Surrogate-model predictions

Formula; Space group; Case; Theory; Remark; Result
wurtzite aluminium nitride; -; complex formed by zirconium on the aluminum site and tantalum on the aluminum site; surrogate HSE06 hybrid DFT; shallow levels aren't counted; transition level above valence band (+1/0) 4.19 eV
m-zirconium(IV) oxide; -; complex formed by lithium on the zirconium site and calcium on the zirconium site; surrogate HSE06 hybrid DFT; shallow levels aren't counted; transition level above valence band (0/-1) 1.05 eV
boron nitride; F-43m, no. 216; complex formed by iron in an interstitial position and silicon on the nitrogen site; ML-estimated HSE06 hybrid DFT; shallow levels aren't counted; transition level above valence band (+3/+2) 0.38 eV
zinc-blende ZnS; F-43m, no. 216; complex formed by antisite zinc on the sulfur sublattice and lanthanum on the zinc site; estimated HSE06 hybrid DFT; shallow levels aren't counted; transition level above valence band (0/-1) 2.65 eV
carbon; Fd-3m, no. 227; complex formed by cobalt in an interstitial position and arsenic at a substitutional site; ML-estimated HSE06 hybrid DFT; shallow levels aren't counted; transition level above valence band (+1/0) 2.9 eV
indium gallium zinc oxide; P2/m, no. 10; complex formed by an indium self-interstitial and hafnium on the zinc site, ordered alloy; surrogate HSE06 hybrid DFT; shallow levels aren't counted; transition level above valence band (+2/+1) 2.76 eV
α-quartz silicon(IV) oxide; -; complex formed by potassium in an interstitial position and antimony on the silicon site; ML-estimated HSE06 hybrid DFT; shallow levels aren't counted; transition level above valence band (0/-2) 7.03 eV
Cu2O; Pn-3m; N on O's site next to P on O's site; ML-HSE06 hybrid DFT; shallow levels aren't counted; transition level above valence band (-1/-2) 1.31 eV
zincite (zinc monoxide); -; complex formed by chromium in an interstitial position and carbon on the oxygen site; ML-estimated HSE06 hybrid DFT; shallow levels aren't counted; transition level above valence band (+3/+2) 0.03 eV
bixbyite In2O3; Ia-3; Li on In's site next to interstitial Li; ML-HSE06 hybrid DFT; shallow levels aren't counted; transition level above valence band (+2/+1) 0.2 eV
4H-carborundum; P63mc, no. 186; complex formed by hydrogen in an interstitial position and germanium on the silicon site; surrogate HSE06 hybrid DFT; shallow levels aren't counted; transition level above valence band (+1/-1) 1.85 eV
monoclinic hafnium(IV) oxide; -; complex formed by nickel in an interstitial position and tungsten on the hafnium site; ML-estimated HSE06 hybrid DFT; shallow levels aren't counted; transition level above valence band (-1/-2) 5.17 eV